So the ML-estimated volume per atom of FeH$_{7}$SeO$_{8}$ is 9.86 Å³.

So the ML-estimated volume per atom of Cr$_{2}$Eu$_{2}$H$_{2}$OF$_{10}$ is 13.11 Å³.

So the ML-estimated volume per atom of CaBaAsF is 25.6 Å³.

So the ML-estimated volume per atom of CaNiTe$_{2}$FeO$_{9}$ is 11.48 Å³.

So the ML-estimated volume per atom of Cr$_{2}$SrP$_{2}$H$_{4}$O$_{10}$ is 10.86 Å³.

So the ML-estimated volume per atom of Mo$_{3}$B$_{9}$Se$_{22}$ is 24.0 Å³.

So the ML-estimated volume per atom of CuPH$_{6}$BrO$_{5}$ is 10.11 Å³.

So the ML-estimated volume per atom of Fe$_{2}$C$_{8}$O$_{7}$ is 14.54 Å³.